Machine-learning estimates, not calculations

ML-predicted HSE06 predicts that the complex formed by an interstitial N atom and a Sc substitutional on Hf in monoclinic HfO2 in P2_1/c, #14 has a binding energy (positive if they attract) (Sc_Hf(-1) + N_i(+1) → Sc_Hf–N_i(0)) of 0.62 eV.
estimated HSE06 predicts that Sb on Ga's site next to interstitial Ga in wurtzite GaN in P63mc has a binding energy (positive if they attract) (Sb_Ga(+2) + Ga_i(+1) + e⁻ → Sb_Ga–Ga_i(+2)) of -0.22 eV.
ML-predicted HSE06 gives Zr on Al's site next to interstitial C in wurtzite AlN in P63mc a binding energy (positive if they attract) (between neutral defects) of 2.65 eV.
surrogate HSE06 predicts that the complex formed by a Zn vacancy defect and a Ti substitutional on In in InGaZnO4 in P2/m, #10 (atomically ordered alloy) has a binding energy (positive if they attract) (between neutral defects) of 2.33 eV.
estimated HSE06 gives a vacancy of Zr next to interstitial Cu in HfZrO4 in Pc (an ordered alloy) a binding energy (positive if they attract) (v_Zr(0) + Cu_i(+2) → v_Zr–Cu_i(+2)) of 1.88 eV.
surrogate HSE06 predicts that the complex formed by substitutional Te and substitutional O in Ge-I has a binding energy (positive if they attract) (between neutral defects) of 2.4 eV.
ML-estimated HSE06 predicts that the complex formed by a Co substitutional on C and an Al substitutional on C in 4H-SiC (remark: shallow levels aren't counted) has a transition level above valence band (0/-1) of 2.08 eV.
ML-HSE06 gives the complex formed by substitutional Zn and substitutional Sb in diamond cubic Si in Fd-3m, #227 (remark: shallow levels aren't counted) a transition level above valence band (0/-1) of 0.29 eV.